Surrogate-model predictions

* 3C-silicon carbide, chlorine–chlorine complex (Cl_C–Cl_C): ML-HSE (remark: shallow levels aren't counted) trap level E_t − E_v (+3/+2) 1.26 eV
* monoclinic hafnium oxide in P2₁/c, arsenic–sulfur complex (As_Hf–S_O): ML-estimated HSE complex binding energy (energy cost of separating the pair) for (As_Hf–S_O)⁺³ from As_Hf⁺¹ + S_O⁺² 0.96 eV